Surrogate-model predictions

| crystal | method | remark | result |
|---|---|---|---|
| Ga(010) on Si-ended Mo3Si(110) (A15 structure) | ML-estimated r²SCAN+rVV10 | this method has passed no lab check, and failed one on pairs that react | work of separation (WoS) 2.02 J/m^2 |
| C40 TaGe2(10-10) on hexagonal Hf5Al3N(10-10) | ML-estimated r²SCAN+rVV10 | - | work of interfacial separation 3.01 J/m^2 |
| P63/mmc Zr3Al3C5(0001) on P4/mmm PdHg(101) | ML-estimated r²SCAN+rVV10 | - | work of interfacial separation 2.7 J/m^2 |
| I4/m Ti4O5(100) on P63/mmc V2GaC(0001) | ML-estimated r²SCAN+rVV10 | - | work of interfacial separation 3.31 J/m^2 |
| C15 YNi2(111) on hexagonal WC(10-11) | ML-estimated r²SCAN+rVV10 | - | work of interfacial separation 3.54 J/m^2 |
| kagome CoSn(10-10) on tetragonal SrNb4O6(001) | ML-estimated r²SCAN+rVV10 | - | work of interfacial separation 1.46 J/m^2 |
| rock-salt LaBi(100) on cubic GeTe(100) | ML-estimated r²SCAN+rVV10 | this method failed a lab check: work of separation | work of interfacial separation 0.79 J/m^2 |
| cubic K2SnCl6(100) on HfO2(001) [Pbca] | ML-estimated r²SCAN+rVV10 | - | work of interfacial separation 0.54 J/m^2 |
| Pm-3m PrMg(110) on Pnma Ru4Si3(001) | ML-estimated r²SCAN+rVV10 | - | work of interfacial separation 3.3 J/m^2 |
| Pt3Sn(111) on Ta-ended Ta2N(10−11) (ε-Fe2N structure) | ML-estimated r²SCAN+rVV10 | this method has passed no lab check, and failed one on pairs that react | work of separation (WoS) 4.72 J/m^2 |
| orthorhombic Ni2Ge(100) on orthorhombic BaZnOS(011) | ML-estimated r²SCAN+rVV10 | this method failed a lab check: work of separation | work of interfacial separation 1.29 J/m^2 |
| hexagonal Tc(10-10) on β-BeO2H2(001) | ML-estimated r²SCAN+rVV10 | this method failed a lab check: work of separation | work of interfacial separation 0.83 J/m^2 |